Rough figures, taken from calculations and perturbed at random

| crystal | symmetry | system | theory | remark | result |
|---|---|---|---|---|---|
| IGZO | P2/m | complex formed by a substitutional Mg impurity at the Zn site and a substitutional Hf impurity at the In site, long-range-ordered alloy | approximate DFT-HSE06 | - | E_b (Hf(In) (q = +1) + Mg(Zn) (q = 0) ⇌ (Hf(In)-Mg(Zn)) (q = +1), positive = bound) 0.42 eV |
| monoclinic HfO2 | P21/c | interstitial O next to interstitial O | approximate DFT-HSE06 | O_i–O_i(-4) may not be converged | E_b (Fermi level in the middle of the gap, positive = bound) -0.54 eV |
| alpha-alumina | R-3c | complex formed by a substitutional Y impurity at the Al site and a substitutional Mg impurity at the Al site | approximate DFT-HSE06 | - | E_b (Mg(Al) (q = -1) + Y(Al) (q = 0) ⇌ (Mg(Al)-Y(Al)) (q = -1), positive = bound) 0.44 eV |
| α-quartz silica | - | interstitial B diffusion, -1 charge state | approximate DFT-r2SCAN | The r2SCAN search in the smaller supercell gave a path whose top lies 0.4 eV above this path's highest saddle in that same cell | migration barrier for 3D diffusion 2.49 eV |
| ordered Hf0.5Zr0.5O2 | Pc | complex formed by a missing O atom and a substitutional Ta impurity at the Hf site, long-range-ordered alloy | approximate DFT-HSE06 | - | E_b (Ta(Hf) (q = +1) + v(O) (q = +2) ⇌ (Ta(Hf)-v(O)) (q = +3), positive = bound) 0.07 eV |
| α-quartz germanium dioxide | - | interstitial In diffusion, +1 charge state | approximate DFT-HSE06 | The lowest form's or the saddle's largest moves, in the smaller cell and then in HSE06, add up to over 0.8 Å, so HSE06's value is less sure | migration energy along [0 0 1] 0.74 eV |
| m-zirconia | - | complex formed by a missing O atom and a substitutional Y impurity at the Zr site | approximate DFT-HSE06 | - | E_b (Y(Zr) (q = -1) + v(O) (q = +1) ⇌ (Y(Zr)-v(O)) (q = 0), positive = bound) 0.2 eV |
| bixbyite indium oxide | - | complex formed by a substitutional Ge impurity at the In site and a substitutional Ga impurity at the In site | approximate DFT-HSE06 | - | E_b (Ga(In) (q = 0) + Ge(In) (q = +1) ⇌ (Ga(In)-Ge(In)) (q = +1), positive = bound) 0.19 eV |